Learned estimates of DFT results for materials that may not exist

Task: estimate the ML-r2SCAN result for Au8Ir (space group I4/mmm, no. 139).
Answer: cohesive energy 3.7 eV/atom

Q: What does ML-r2SCAN give for Sr2Mo2Ni15 (space group R-3m, no. 166)?
A: The cohesive energy is 4.4 eV/atom.

Task: estimate the ML-r2SCAN result for Fe2CuNi11SnPt5 (space group P-3m1, no. 164).
Answer: cohesive energy 5.0 eV/atom

Q: What does ML-r2SCAN give for GeMnO4 (space group Cmmm, no. 65)?
A: The cohesive energy is 5.0 eV/atom.

Q: What does ML-r2SCAN give for IrPd4Al5 (space group Cm)?
A: The cohesive energy is 5.1 eV/atom.

Q: What does ML-r2SCAN give for CuMg2Pd3 (space group Pmma, no. 51)?
A: The cohesive energy is 3.8 eV/atom.

Task: estimate the ML-r2SCAN+rVV10 result for K2TlAl (space group Fm-3m, no. 225).
Answer: cohesive energy 2.0 eV/atom

Task: estimate the ML-r2SCAN result for Ti2MnIr2AgAl2 (space group P-4m2).
Answer: cohesive energy 5.3 eV/atom

Task: estimate the ML-r2SCAN+rVV10 result for Si6P2TeSe3 (space group C2/m).
Answer: cohesive energy 4.1 eV/atom

Q: What does ML-r2SCAN+rVV10 give for Ba2ScCl7 (space group P21/c, no. 14)?
A: The cohesive energy is 4.7 eV/atom.

Q: What does ML-r2SCAN give for ReTcB4 (space group Pmm2, no. 25)?
A: The cohesive energy is 6.9 eV/atom.

Q: What does ML-r2SCAN+rVV10 give for IrTe2 (space group R-3m, no. 166)?
A: The cohesive energy is 4.4 eV/atom.

Q: What does ML-r2SCAN give for Sr3Ir (space group Pnma)?
A: The cohesive energy is 3.3 eV/atom.

Q: What does ML-r2SCAN give for Be2HfF8 (space group I41/acd)?
A: The cohesive energy is 5.7 eV/atom.

Q: What does ML-r2SCAN give for KCoZnH6 (space group P312)?
A: The cohesive energy is 2.5 eV/atom.

Q: What does ML-r2SCAN give for HfCu3AuO4 (space group P2/c, no. 13)?
A: The cohesive energy is 5.1 eV/atom.